These calculated values have been blurred a little, so none is exact

crystal  space group  system  method  binding energy (positive if they attract) (Ti_Hf(0) + H_i(+1) → Ti_Hf–H_i(+1)) [eV]
monoclinic HfO2  P21/c  pair made of a titanium-on-hafnium substitution and hydrogen in an interstitial position  approximate hybrid DFT (HSE06)  -0.14